These calculated values have been blurred a little, so none is exact.

Estimated valence-band edge of GaAs0.375Sb0.625 above that of In0.625Al0.375As for the GaAsSb (Sb fraction 0.625)/InAlAs (In fraction 0.625) heterojunction, pseudomorphic on InP(001) (approximate HSE06 + SOC): about 0.5 eV.
For a system consisting of monolayer tin monosulfide stacked on monolayer cadmium iodide (remark: this method failed a lab check: barrier for holes), the approximate r²SCAN+rVV10 with HSE06 band edges valence-band edge of CdI2 above that of SnS is -1.36 eV.
The approximate r²SCAN+rVV10 with HSE06 band edges functional places the valence-band edge of AlAs above that of HgCdTe2 for F-43m AlAs(110) on P-4m2 HgCdTe2(100) [zincblende (110)] at -0.72 eV.
If you need the monovacancy formation energy for vacancy-mediated Sn diffusion on the Ru sublattice in Ru, approximate r2SCAN gives about 3.42 eV.
System: a Hf dopant on a Si site paired with a K interstitial (Hf_Si–K_i) in α-quartz SiO2 (No. 154) (remark: the host may rearrange around Hf_Si–K_i(0)); functional: approximate HSE06; metastable charge-state transition level (+1/0) under the CBM: 1.24 eV.
The table lists the approximate HSE06 Eb (energy cost of separating the pair) for neutral pair from neutral constituents for an As dopant on a Si site paired with a F dopant on an O site (As_Si–F_O) in low quartz (SiO2) (remark: the host may rearrange around F_O(0)) as 5.16 eV.
The value we adopt for the approximate r²SCAN+rVV10 with HSE06 band edges valence-band edge of Rb2Te above that of AgCuS of Fm-3m rubidium telluride (110)/Cmcm silver copper sulfide (010) is about -0.6 eV.
The p-type SBH for a film of dihafnium silicide on germanium(110), according to approximate r²SCAN with HSE06 band edges, is 0.47 eV.
Question: For vacancy-mediated F diffusion on the O sublattice in LaAlO3 (No. 167, rhombohedral, +1 charge state) (remark: At the highest saddle the closed shell isn't the lowest electronic state), what is the energy at the top of the highest solute-atom jump in approximate r2SCAN? Answer: about 3.29 eV.
